material=Sb2Te0.15S2.85, property=ML-estimated band gap, value=1.43 eV
The ML-estimated lattice contribution to the thermal conductivity of Er2Ni12Bi7 is 0.93 W/mK.
Hint: Ti4Pt2N has an ML-estimated enthalpy of formation of -1.2 eV/atom.
Lab notebook, p. 12: La8Ag3, ML-estimated bulk modulus = 48.8 GPa
Just to confirm, the room-temperature ML-estimated Debye temperature of Cu2.92Ag0.08SbSe4 is 247 K.
-- ML-estimated volume per atom of Si2Hg6Te7 is 30.6 Å^3
The ML-estimated Poisson's ratio shown by Fe2SiH2O5 is 0.35.
For the model, Ba2CuSO6 (space group Fm-3m) gets an ML-estimated unit-cell parameter a of 6.54 Å.
Per our discussion, LaPdSn has an ML-estimated Vickers hardness of 3.34 gigapascals.
The ML-estimated Debye temperature θ_D of Ti5PGa2 is 430 K at ambient temperature.
The ML-estimated band-gap energy of K2MnS0.66O2.34 equals 1.4 eV.
The room-temperature ML-estimated band-gap energy in Bi0.08Sb1.92Te3 is 0.28 eV.